Machine-learning estimates, not calculations

SiC (P63mc), N_int, q = +1, 4H / estimated HSE06 / migration barrier: 2.68 eV